ML estimates for materials that may not exist.

Calculations on TaGaO4 (space group Cmmm) (at 300 K) with ML-DFT-r2SCAN yield a lattice thermal conductivity in 100 nm grains of 9.2 W/(m K). With ML-r2SCAN+U, we obtain for BaGd2NiS5 (space group Immm) (at 300 K) a lattice thermal conductivity in 100 nm grains of 1.23 W/(m K). Calculations on C10H23NOZn (space group P-1) (at 300 K) with ML-DFT-r2SCAN yield a lattice thermal conductivity in 100 nm grains of 1.31 W/(m K). Calculations on Ba2P7HPd2Pt2 (space group P-1) (at 300 K) with ML-r2SCAN+rVV10 yield a lattice thermal conductivity in 100 nm grains of 2.87 W/(m K). With ML-r2SCAN+rVV10, we obtain for Be4Te3Se (space group P-4m2) (at 300 K) a lattice thermal conductivity in 100 nm grains of 17.7 W/(m K). Calculations on La2Ba5Se8 (space group I4/mmm) (at 300 K) with ML-DFT-r2SCAN yield a lattice thermal conductivity in 100 nm grains of 1.98 W/(m K). Calculations on Co2SrF6 (space group P-31m) (at 300 K) with ML-r2SCAN+U yield a lattice thermal conductivity in 100 nm grains of 3.14 W/(m K). With ML-DFT-r2SCAN, we obtain for GdYO3 (space group P63cm) (at 300 K) a lattice thermal conductivity in 100 nm grains of 5.4 W/(m K). With ML-r2SCAN+U, we obtain for CoGa2RuO6 (space group P2/m) (at 300 K) a lattice thermal conductivity in 100 nm grains of 7.4 W/(m K). Calculations on PuLaRb2O6 (space group Fm-3m) (at 300 K) with ML-DFT-r2SCAN yield a lattice thermal conductivity in 100 nm grains of 3.35 W/(m K). Calculations on SnSr3S4 (space group R-3m) (at 300 K) with ML-DFT-r2SCAN yield a lattice thermal conductivity in 100 nm grains of 1.33 W/(m K). Calculations on SnMn2MgO6 (space group R3) (at 300 K) with ML-r2SCAN+U yield a lattice thermal conductivity in 100 nm grains of 5.2 W/(m K). Calculations on C10H10N2O4 (space group P3m1) (at 300 K) with ML-DFT-r2SCAN yield a lattice thermal conductivity in 100 nm grains of 2.08 W/(m K). With ML-r2SCAN+U, we obtain for V2CoO6 (space group C2/m) (at 300 K) a lattice thermal conductivity in 100 nm grains of 3.91 W/(m K). Calculations on CaMg3Zr4O12 (space group R32) (at 300 K) with ML-DFT-r2SCAN yield a lattice thermal conductivity in 100 nm grains of 3.09 W/(m K). With ML-r2SCAN+rVV10, we obtain for Al8SrBa11As12P4 (space group C2/m) (at 300 K) a lattice thermal conductivity in 100 nm grains of 1.15 W/(m K).